Moreover, Na2PtS2 has an ML-estimated band gap of 1.20 electron volts.